CsCrIO6 (P312, trigonal) by ML-r2SCAN => me* 21 mₑ
Na6Ca3Mn2BeBr6Cl12 (R3, rhombohedral) by ML-r²SCAN+U+rVV10 => me* 7 mₑ
Ba5Be6CuAgAs8 (P-1, triclinic) by ML-r²SCAN+rVV10 => me* 0.7 mₑ
K2GeH3S (C2/c, monoclinic) by ML-r²SCAN+rVV10 => me* 0.7 mₑ
GaSeF (P41212, tetragonal) by ML-r2SCAN => me* 0.3 mₑ
CsS2IO8 (C2/m, monoclinic) by ML-r2SCAN => me* 1.9 mₑ
Sr6Zr3Zn3PoSe18 (C2/c) by ML-r2SCAN => me* 0.9 mₑ
SrYCuSe2S (Cmcm, orthorhombic) by ML-r2SCAN => me* 0.6 mₑ
P2O2S (R-3m, rhombohedral), carriers: electrons by ML-HSE06 with spin-orbit coupling where it matters => me* 0.6 mₑ
Li5VO(PO4)2 (Ibam, orthorhombic) by ML-r²SCAN+U => me* 10 mₑ
Ba4TiP4 (C2/c) by ML-r²SCAN+rVV10 => me* 1.2 mₑ
C12H8Br2Co4Ni (P-1) by ML-r²SCAN+rVV10 => me* 6 mₑ
Cu2Mg3S4 (copper magnesium sulfide) (P42/nmc, tetragonal) by ML-r2SCAN => me* 0.27 mₑ
Lu2TeS2 (Immm) by ML-r2SCAN => me* 0.5 mₑ
CaMg3Pt4O12 (C2) by ML-r2SCAN => me* 2.3 mₑ
RbGdTeO6 (P312, trigonal) by ML-r2SCAN => me* 0.8 mₑ